Values estimated by a neural network for real and hypothetical materials (not calculations).

Within an ML model of a dielectric-dependent hybrid + spin-orbit coupling, the KNb0.5Sb0.5O3/lanthanum scandate heterojunction on a (001) LaAl0.5Lu0.5O3 substrate (remark: this method failed a lab check) is found to have a hole barrier from the first layer into the second of -0.4 eV.
Within an ML model of a dielectric-dependent hybrid + spin-orbit coupling, the K0.5Ag0.5TaO3/calcium stannate heterojunction on a (001) KNbO3 substrate (remark: this method failed a lab check) is found to have a hole barrier from the first layer into the second of 0.9 eV.
the KNb0.5Sb0.5O3/La0.5Bi0.5Lu0.5Y0.5O3 heterojunction on a (001) Ca0.5Pb0.5HfO3 substrate was studied in an ML model of a dielectric-dependent hybrid + spin-orbit coupling (remark: this method failed a lab check), where its hole barrier from the first layer into the second equals -1.2 eV.
Within an ML model of a dielectric-dependent hybrid + spin-orbit coupling, the β-Al0.25In0.25Ga1.5O3/β-(Al0.375Ga0.625)2O3 heterojunction on a (−201) β-AlGaO3 substrate (remark: this method failed a lab check) is found to have a hole barrier from the first layer into the second of 0.3 eV.
Within an ML model of a dielectric-dependent hybrid + spin-orbit coupling, the Ba0.5Sr0.5HfO3/strontium stannate heterojunction on a (001) Ba0.5Sr0.5Hf0.25Sn0.75O3 substrate (remark: this method failed a lab check) is found to have a hole barrier from the first layer into the second of 0.2 eV.
the β-AlGaO3/β-AlIn0.25Ga0.75O3 heterojunction on a (−201) β-Al0.5Ga1.5O3 substrate was studied in an ML model of a dielectric-dependent hybrid + spin-orbit coupling (remark: this method failed a lab check), where its hole barrier from the first layer into the second equals -0.2 eV.
Within an ML model of a dielectric-dependent hybrid + spin-orbit coupling, PbTiO3/LaAl0.5Ga0.5O3 on KTa0.5Sb0.5O3(001) (remark: this method failed a lab check) is found to have a hole barrier from the first layer into the second of 1.1 eV.
Within an ML model of a dielectric-dependent hybrid + spin-orbit coupling, the β-AlIn0.25Ga0.75O3/β-Ga2O3 heterojunction on a (010) β-In0.25Ga1.75O3 substrate (remark: this method failed a lab check) is found to have a hole barrier from the first layer into the second of -0.1 eV.
the β-Al1.25In0.25Ga0.5O3/β-(Al0.25Ga0.75)2O3 heterojunction on a (−201) β-AlIn0.25Ga0.75O3 substrate was studied in an ML model of a dielectric-dependent hybrid + spin-orbit coupling (remark: this method failed a lab check), where its hole barrier from the first layer into the second equals -0.1 eV.
Within an ML model of a dielectric-dependent hybrid + spin-orbit coupling, the BaZr0.25Ti0.75O3/potassium tantalate heterojunction on a (001) YScO3 substrate (remark: this method failed a lab check) is found to have a hole barrier from the first layer into the second of 0.2 eV.
Within an ML model of a dielectric-dependent hybrid + spin-orbit coupling, the β-Al1.25In0.5Ga0.25O3/β-(In0.25Ga0.75)2O3 heterojunction on a (010) β-Al0.5Ga1.5O3 substrate (remark: this method failed a lab check) is found to have a hole barrier from the first layer into the second of -0.2 eV.
KTa0.5Sb0.5O3/CaHfO3 on CaHf0.75Ti0.25O3(001) was studied in an ML model of a dielectric-dependent hybrid + spin-orbit coupling (remark: this method failed a lab check), where its hole barrier from the first layer into the second equals -0.2 eV.
Within an ML model of a dielectric-dependent hybrid + spin-orbit coupling, La0.5Bi0.5ScO3/Sr0.5Pb0.5TiO3 on LaScO3(001) (remark: this method failed a lab check) is found to have a hole barrier from the first layer into the second of -0.2 eV.
β-Al0.25In0.25Ga1.5O3/β-AlGaO3 on β-Al1.25Ga0.75O3(001) was studied in an ML model of a dielectric-dependent hybrid + spin-orbit coupling (remark: this method failed a lab check), where its hole barrier from the first layer into the second equals 0.2 eV.
the β-AlGaO3/β-Ga2O3 heterojunction on a (−201) β-Al1.25Ga0.75O3 substrate was studied in an ML model of a dielectric-dependent hybrid + spin-orbit coupling (remark: this method failed a lab check), where its hole barrier from the first layer into the second equals -0.2 eV.
the calcium hafnate/BaSn0.25Ge0.75O3 heterojunction on a (001) SrTiO3 substrate was studied in an ML model of a dielectric-dependent hybrid + spin-orbit coupling (remark: this method failed a lab check), where its hole barrier from the first layer into the second equals -0.3 eV.
Within an ML model of a dielectric-dependent hybrid + spin-orbit coupling, AgNbO3/Ba0.5Sr0.5Zr0.75Sn0.25O3 on NaSbO3(001) (remark: this method failed a lab check) is found to have a hole barrier from the first layer into the second of 1.4 eV.
the lead metastannate/K0.5Na0.5TaO3 heterojunction on a (001) Ca0.5Pb0.5HfO3 substrate was studied in an ML model of a dielectric-dependent hybrid + spin-orbit coupling (remark: this method failed a lab check), where its hole barrier from the first layer into the second equals 0.5 eV.
Within an ML model of a dielectric-dependent hybrid + spin-orbit coupling, NaTa0.25Nb0.75O3/La0.5Bi0.5In0.5Lu0.5O3 on AgNbO3(001) (remark: this method failed a lab check) is found to have a hole barrier from the first layer into the second of -0.9 eV.
Within an ML model of a dielectric-dependent hybrid + spin-orbit coupling, the lead zirconate/SrZr0.5Hf0.5O3 heterojunction on a (001) LaScO3 substrate (remark: this method failed a lab check) is found to have a hole barrier from the first layer into the second of 1.3 eV.
Within an ML model of a dielectric-dependent hybrid + spin-orbit coupling, La0.5Bi0.5LuO3/PbHfO3 on YInO3(001) (remark: this method failed a lab check) is found to have a hole barrier from the first layer into the second of 0.2 eV.
BiGaO3/NdAlO3 on LaGaO3(001) was studied in an ML model of a dielectric-dependent hybrid + spin-orbit coupling (remark: this method failed a lab check), where its hole barrier from the first layer into the second equals 0.9 eV.
the lead hafnate/Sr0.5Pb0.5Zr0.25Sn0.75O3 heterojunction on a (001) SrTiO3 substrate was studied in an ML model of a dielectric-dependent hybrid + spin-orbit coupling (remark: this method failed a lab check), where its hole barrier from the first layer into the second equals 0.3 eV.
KNb0.75Sb0.25O3/Ba0.5Pb0.5Hf0.75Ti0.25O3 on SrTiO3(001) was studied in an ML model of a dielectric-dependent hybrid + spin-orbit coupling (remark: this method failed a lab check), where its hole barrier from the first layer into the second equals -1.1 eV.